# A fitted model's guesses for known or invented materials

Compound & Space group & Case & Theory & Remark & Result \\
\hline
monoclinic ZrIn₆Au₅ & #5 & - & ML-DFT-r2SCAN & - & formation energy -0.30 eV/atom \\
triclinic K₃InS₄O₁₄ & #2 & - & ML-DFT-r2SCAN & - & mean electron effective mass 4.3 m_e \\
P-3m1 CaMg2Bi2(0001) on Pmna PdP2O6(210) & - & - & ML-r2SCAN+rVV10 with HSE06 band edges & - & valence offset (film less substrate) 2.29 eV \\
Cr₃Si deposited on β-Ga₂O₃(2̄01) & - & - & ML-r2SCAN with HSE06 band edges & this method failed a lab check & electron barrier 0.08 eV \\
amorphous As22Ga20Se58 & - & - & an ML model of a learned potential & - & density 4.48 g/cm³ \\
Zn0.58Si0.28Ga0.08Hf0.06Ox glass & - & - & ML-DFT-r2SCAN & a learned potential made the glass & static dielectric constant 10.1 \\
CuTe₂S homobilayer & - & - & ML-r2SCAN+rVV10 & this method failed a lab check & work of separation 0.424 J/m² \\
Cs2TaNbO6 & R3m & - & ML-DFT-r2SCAN & - & bulk modulus 89 GPa \\
Sr9As4S15 & R3m & - & ML-r2SCAN+rVV10 & without LO-TO splitting & highest zone-center phonon frequency 373 cm-1 \\
Zr4Mn2InAl & C2 & - & ML-DFT-r2SCAN & - & predicted band gap 0.00 eV \\
BaTiO₃–Ba₀.₅Pb₀.₅Zr₀.₅Ge₀.₅O₃ heterointerface grown on SrTiO₃(001) & - & - & an ML model of a dielectric-dependent hybrid+SOC & this method failed a lab check & electron barrier from the first layer into the second 1.38 eV \\
In₀.₃₁₂₅Ga₀.₆₈₇₅P₀.₁₈₇₅Sb₀.₈₁₂₅–HgₓMg₁₋ₓSe (x = 0.3125) heterointerface grown on GaSb(001) & - & - & ML-HSE06+SOC & this method failed a lab check & electron barrier from the first layer into the second -0.13 eV \\
(101̄) monoclinic Ca₂YbTaO₆ surface & #14 & from the bulk band edges & ML-DFT-r2SCAN & - & ionization energy 5.80 eV \\
rhombohedral K₄MnBr₆ & #167 & - & ML-r2SCAN+U+rVV10 & - & mean electron effective mass 0.42 m_e \\
Ba₂ZnBi₂(011) with a Cs₂O(0001) overlayer & - & - & ML-r2SCAN+rVV10 & this method failed a lab check & work of separation 0.25 J/m² \\
Nd2AlCuTeS4 & P1 & - & ML-DFT-r2SCAN & - & hole mass 0.86 m_e \\
tetragonal SrNiAuP & #129 & - & ML-DFT-r2SCAN & - & plasma frequency 4.72 eV \\
trigonal Zr₁₁C₁₀O₂ & #164 & - & ML-DFT-HSE06 & - & predicted band gap 0.00 eV \\
PbZrₓGe₁₋ₓO₃ (x = 0.25)–BaₓPb₁₋ₓSnO₃ (x = 0.5) heterointerface grown on PbHfO₃(001) & - & - & an ML model of a dielectric-dependent hybrid+SOC & this method failed a lab check & hole barrier from the first layer into the second 0.76 eV \\
melt-quenched amorphous Si₁₈.₉Ti₁₀Mg₆.₈O₆₄.₄ & - & - & ML-DFT-HSE06 & a learned potential made the glass & predicted gap with tail states 4.43 eV \\
tetragonal ErRuAsO & #129 & - & ML-DFT-r2SCAN & - & bulk modulus 117 GPa \\
monoclinic Mg₂CdAg₂Ge₃O₁₀ & #14 & - & ML-DFT-r2SCAN & - & predicted band gap 1.46 eV \\
Be2Ga2S6 & C2/m & Ga vacancy & ML-r2SCAN+rVV10 with HSE06 band edges & further charges may be stable & transition level above valence band (+1/0) 0.52 eV \\
melt-quenched amorphous In₂₅.₂Ta₆.₂Si₅.₁O₆₃.₅ & - & - & ML-r2SCAN+rVV10 & a learned potential made the glass & Young's modulus 99 GPa \\
single-layer ZrNCl/Pd(111) & - & - & ML-r2SCAN+rVV10 with HSE06 band edges & this method failed a lab check & electron barrier 0.27 eV \\
Li3Al2Zn3Rh3F24 & P42nm & - & ML-GW (G0W0 from r2SCAN) & - & predicted band gap 5.29 eV \\
single-layer WS₂/NiTe₂ & - & - & ML-r2SCAN+rVV10 & - & unrelaxed work of separation 0.29 J/m² \\
monoclinic Rb₂UWSb₂O₁₂ & #3 & - & ML-DFT-r2SCAN & - & mean lattice thermal conductivity with one isotope of each element at 300 K by the Boltzmann equation in r2SCAN 1.61 W/(m K) \\
cubic B₈SbAs₇ & #216 & native As interstitial & ML-r2SCAN with HSE06 band edges & further charges may be stable & transition level above valence band (+1/0) 0.41 eV \\
Sr2LaGe3AuC & Fmm2 & - & ML-DFT-r2SCAN & - & bulk modulus 62 GPa \\
amorphous Al71Si20Ni9 oxide & - & - & ML-r2SCAN with HSE06's shift & a learned potential made the glass; this method failed a lab check & predicted Tauc gap 5.04 eV \\
Zr₂Rh deposited on CdZnTe₂(001) & - & - & ML-r2SCAN with HSE06 band edges & this method failed a lab check & electron barrier 0.62 eV \\